* ScYBa2O5 [Cmc21, #36], at 300 K: ML-DFT-r2SCAN phonon frequency below which 90% of the heat is carried 237 cm-1
* PbBON [P21/c, #14]: ML-DFT-r2SCAN energy separation ΔE to the next valence band 0.013 eV